# Learned estimates of DFT results (not first-principles results)

| crystal | functional | remark | result |
|---|---|---|---|
| Hg0.6875Zn0.1875Cd0.125Te/MgSe0.125Te0.875 on CdTe(001) | ML-HSE06+SOC | this method failed a lab check | ΔEv (Hg0.6875Zn0.1875Cd0.125Te relative to MgSe0.125Te0.875) 0.99 eV |
| AlAsP (P content 75%)/Hg0.4375Cd0.0625Mg0.5S0.8125Se0.125Te0.0625 heterojunction, pseudomorphic on AlAs(001) | ML-HSE06+SOC | this method failed a lab check | ΔEv (AlAs0.25P0.75 relative to Hg0.4375Cd0.0625Mg0.5S0.8125Se0.125Te0.0625) 0.38 eV |